Surrogate-model predictions

At the surrogate HSE06 level, Te on Si's site next to interstitial F in 4H-SiC in P63mc shows a binding energy of the complex for neutral pair from neutral constituents (isolated defects minus complex) of 3.19 eV.
According to surrogate HSE06, the W-C pair (W_{Hf}–C_{Hf}) in ferroelectric orthorhombic HfO2 has a binding energy of the complex for C_{Hf}^0 + W_{Hf}^0 ⇌ (C_{Hf}-W_{Hf})^0 (isolated defects minus complex) of 0.63 eV.
According to ML-HSE06, the P-Li pair (P_{O}–Li_{Al}) in α-Al2O3 has a binding energy of the complex for Fermi energy at the valence band edge (isolated defects minus complex) of 4.75 eV.
At the estimated HSE06 level, the Fe-As pair (Fe_{Ga}–As_{Ga}) in beta-Ga2O3 in C2/m shows a binding energy of the complex for As_{Ga}^0 + Fe_{Ga}^0 ⇌ (As_{Ga}-Fe_{Ga})^0 (isolated defects minus complex) of 0.03 eV.